Estimates, from a fitted model

For each compound: ML-estimated bulk modulus [GPa]; ML-estimated shear modulus [GPa]; ML-estimated coefficient of thermal expansion [10⁻⁶ K⁻¹]; ML-estimated melting point [kelvin]; ML-estimated Young's modulus [GPa]
Rb2FeF6 19 9.3 30.5 789 23.5
NaEu(FeAs)4 56 34.0 20.7 1335 85
Ru0.9Pd0.1B2 280 149 7.6 1972 358
MnPbO3 (R-3c) 110 60 10.0 1384 146
OsAs3 150 97 6.9 1590 230
Ba2Nd(AgO2)4 100 35.8 15.2 1464 94
MgS3 37 23.4 14.4 895 59
NaHo2H7 55 40.0 19.9 1203 93
KBi3Br 23 8.4 26.9 669 22.2
MoSe1.9O0.1 47 33.8 9.0 1467 82
Al3Sc0.26Y0.74 79 54 15.4 1568 132
Mo5SnB2 250 121 7.7 2214 317
CeAgSe2 59 23.6 14.0 1582 63
S22Eu 11 6.6 22.6 480 17.1
CrTe0.96Sb0.04 53 22.2 7.9 1375 60
NiS6Si2Sr 43 21.5 13.9 1333 56